Surrogate-model predictions

crystal; case; functional; remark; position of the +2/+1 level above the VBM [eV]
m-HfO2; lanthanum on the hafnium site next to an oxygen atom at an interstitial site; estimated HSE06; shallow levels aren't counted; 0.45